Ba₂MnNpS₆ [C2/m], S_{Np} defect
functional: ML-HSE06 hybrid DFT
remark: further charges may be stable
transition level above valence band (0/-1): 0.69 eV

Ga₄Ti₂O₉ [Cc]
functional: ML-r²SCAN+U
bulk modulus: 194 GPa

TiZn₂ [Cm]
functional: ML-r2SCAN meta-GGA
plasma frequency: 3.25 eV

K₇AcSnTe₆S₄ [C2/c]
functional: ML-r²SCAN+rVV10
estimated band gap: 1.26 eV

LiBaLaIrO6 [F-43m]
functional: ML-r²SCAN+rVV10
estimated band gap: 0.53 eV

AlGaN₂(101̄0) with a MgRh overlayer
functional: ML-r²SCAN with HSE06 band edges
remark: this method failed a lab check
electron barrier: 2.26 eV

melt-quenched amorphous H₄₄C₃₀Si₁₆O₁₀ (density 2.383 g/cm³)
functional: ML-r²SCAN+rVV10
remark: a learned potential made the glass
Young's modulus: 149 GPa

In5Si2Sb3P4 [P-1]
functional: ML-HSE06 hybrid DFT
estimated band gap: 0.79 eV

AgCdVO₄ [I4/mmm]
functional: ML-r2SCAN meta-GGA
hole mass: 2.82 m_e

NaCu2HgF8 [I422]
functional: ML-r2SCAN meta-GGA
formation energy: -1.89 eV/atom

Na2HfTeO6 [P21/c], (001) surface, from the bulk band edges
functional: ML-r2SCAN meta-GGA
ionization energy: 6.11 eV

AlAsSb (Sb fraction 0.875)/In₀.₁₈₇₅Al₀.₈₁₂₅As₀.₅Sb₀.₅ heterojunction grown on GaSb(001)
functional: ML-HSE06 + SOC
remark: this method failed a lab check
electron barrier from the first layer into the second: -0.18 eV

beryllia [F4̄3m]
functional: ML-r²SCAN, quasi-harmonic to first order
mean linear thermal expansion at 300 K by r2SCAN: 4.8 10⁻⁶/K

melt-quenched amorphous In₀.₇La₀.₁₈Ga₀.₁₂O₁.₅
functional: ML-r2SCAN meta-GGA
remark: a learned potential made the glass
static dielectric constant: 17.2

melt-quenched amorphous Ge₀.₄₃Zr₀.₃Si₀.₂₇O₂
functional: ML-r²SCAN+rVV10
remark: a learned potential made the glass
density: 3.81 g/cm³

a-Co₆₁Fe₂₄Y₁₅
functional: ML-r2SCAN meta-GGA
remark: a learned potential made the glass
formation energy: 0.03 eV/atom

Fr₂SbBr₅ [I4mm]
functional: ML-HSE06 hybrid DFT
estimated band gap: 3.43 eV

Li₂MnSnO₄ [P4₁22]
functional: ML-r²SCAN+U
hole mass: 9.1 m_e

Rb₂AgLuBr₆ [P2₁/c]
functional: ML-HSE06 hybrid DFT
remark: without LO-TO splitting
highest zone-center phonon frequency: 195 cm-1

diamond(110) with a Pd overlayer
functional: ML-r2SCAN meta-GGA
interface energy: 3.78 J/m²

Gd3InS6 [Pnnm]
functional: ML-r2SCAN meta-GGA
bulk modulus: 81 GPa

ScAlN₂(110) [wurtzite (10-10)]/CdGeAs₂(100) heterostructure
functional: ML-r²SCAN+rVV10 with HSE06 band edges
valence offset (film less substrate): -1.87 eV

K₄ScGa₃S₈ [R3̄m]
functional: ML-r2SCAN meta-GGA
hole mass: 1.12 m_e

Be₄GeN₄ [P2₁/c]
functional: ML-r2SCAN meta-GGA
shear modulus: 153 GPa